# Output of a DFT surrogate for known or invented materials

We ran ML-HSE06 with spin–orbit coupling on the junction between AlP₀.₃₁₂₅As₀.₆₈₇₅ and In₀.₀₆₂₅Al₀.₉₃₇₅As₀.₅₆₂₅P₀.₄₃₇₅, pseudomorphic on MgS₀.₆₈₇₅Se₀.₃₁₂₅(110) (remark: this method failed a lab check) and found that its CBO (In₀.₀₆₂₅Al₀.₉₃₇₅As₀.₅₆₂₅P₀.₄₃₇₅ relative to AlAs₀.₆₈₇₅P₀.₃₁₂₅) is 0.0 eV.

When the junction between Ga₀.₆₂₅Al₀.₃₇₅As₀.₇₅Sb₀.₂₅ and Al₀.₆₂₅Ga₀.₃₇₅As₀.₃₁₂₅Sb₀.₆₈₇₅, pseudomorphic on GaSb(001) is calculated with ML-HSE06 with spin–orbit coupling (remark: this method failed a lab check), the CBO (Al₀.₆₂₅Ga₀.₃₇₅As₀.₃₁₂₅Sb₀.₆₈₇₅ relative to Ga₀.₆₂₅Al₀.₃₇₅As₀.₇₅Sb₀.₂₅) is 0.6 eV.

When the junction between GaSb and Mg₀.₁₂₅Zn₀.₈₇₅Te, pseudomorphic on GaSb(001) is calculated with ML-HSE06 with spin–orbit coupling (remark: this method failed a lab check), the CBO (Zn₀.₈₇₅Mg₀.₁₂₅Te relative to GaSb) is 0.6 eV.

When the junction between In₀.₁₈₇₅Ga₀.₈₁₂₅As₀.₆₈₇₅Sb₀.₃₁₂₅ and InP, pseudomorphic on InP(001) is calculated with ML-HSE06 with spin–orbit coupling (remark: this method failed a lab check), the CBO (InP relative to In₀.₁₈₇₅Ga₀.₈₁₂₅As₀.₆₈₇₅Sb₀.₃₁₂₅) is 0.1 eV.

When the junction between Al₀.₃₁₂₅Ga₀.₆₈₇₅P₀.₆₈₇₅Sb₀.₃₁₂₅ and Ga₀.₁₂₅Al₀.₈₇₅As, pseudomorphic on GaAs₀.₆₈₇₅Sb₀.₃₁₂₅(110) is calculated with ML-HSE06 with spin–orbit coupling (remark: this method failed a lab check), the CBO (Al₀.₈₇₅Ga₀.₁₂₅As relative to Al₀.₃₁₂₅Ga₀.₆₈₇₅P₀.₆₈₇₅Sb₀.₃₁₂₅) is 0.0 eV.

We ran ML-HSE06 with spin–orbit coupling on the junction between InP₀.₅As₀.₅ and Al₀.₁₂₅Ga₀.₈₇₅As₀.₁₂₅P₀.₈₇₅, pseudomorphic on GaAs(001) (remark: this method failed a lab check) and found that its CBO (Al₀.₁₂₅Ga₀.₈₇₅As₀.₁₂₅P₀.₈₇₅ relative to InAs₀.₅P₀.₅) is 0.4 eV.

When the junction between Al₀.₁₈₇₅Ga₀.₈₁₂₅P₀.₈₇₅Sb₀.₁₂₅ and Al₀.₆₂₅In₀.₃₇₅P, pseudomorphic on GaAs(001) is calculated with ML-HSE06 with spin–orbit coupling (remark: this method failed a lab check), the CBO (In₀.₃₇₅Al₀.₆₂₅P relative to Al₀.₁₈₇₅Ga₀.₈₁₂₅P₀.₈₇₅Sb₀.₁₂₅) is -0.1 eV.

We ran ML-HSE06 with spin–orbit coupling on the junction between GaSb and In₀.₂₅Al₀.₀₆₂₅Ga₀.₆₈₇₅Sb, pseudomorphic on In₀.₁₅Ga₀.₈₅As(001) (remark: this method failed a lab check) and found that its CBO (In₀.₂₅Al₀.₀₆₂₅Ga₀.₆₈₇₅Sb relative to GaSb) is -0.2 eV.

We ran ML-HSE06 with spin–orbit coupling on the junction between In₀.₅Ga₀.₅As₀.₃₁₂₅Sb₀.₆₈₇₅ and In₀.₇₅Al₀.₀₆₂₅Ga₀.₁₈₇₅As₀.₈₁₂₅Sb₀.₁₈₇₅, pseudomorphic on AlP(001) (remark: this method failed a lab check) and found that its CBO (In₀.₇₅Al₀.₀₆₂₅Ga₀.₁₈₇₅As₀.₈₁₂₅Sb₀.₁₈₇₅ relative to In₀.₅Ga₀.₅As₀.₃₁₂₅Sb₀.₆₈₇₅) is -0.2 eV.

When the junction between In₀.₅Al₀.₂₅Ga₀.₂₅Sb and In₀.₈₁₂₅Ga₀.₁₈₇₅As₀.₇₅Sb₀.₂₅, pseudomorphic on InP(001) is calculated with ML-HSE06 with spin–orbit coupling (remark: this method failed a lab check), the CBO (In₀.₈₁₂₅Ga₀.₁₈₇₅As₀.₇₅Sb₀.₂₅ relative to In₀.₅Al₀.₂₅Ga₀.₂₅Sb) is -0.8 eV.

We ran ML-HSE06 with spin–orbit coupling on In0.25Ga0.75As0.1875Sb0.8125/In0.0625Al0.25Ga0.6875As0.4375Sb0.5625 on InP(110) (remark: this method failed a lab check) and found that its CBO (In₀.₀₆₂₅Al₀.₂₅Ga₀.₆₈₇₅As₀.₄₃₇₅Sb₀.₅₆₂₅ relative to In₀.₂₅Ga₀.₇₅As₀.₁₈₇₅Sb₀.₈₁₂₅) is 0.2 eV.

When the junction between Mg₀.₈₇₅Hg₀.₁₂₅Te and Mg₀.₈₇₅Cd₀.₁₂₅Te, pseudomorphic on CdTe(001) is calculated with ML-HSE06 with spin–orbit coupling (remark: this method failed a lab check), the CBO (Cd₀.₁₂₅Mg₀.₈₇₅Te relative to Hg₀.₁₂₅Mg₀.₈₇₅Te) is 0.3 eV.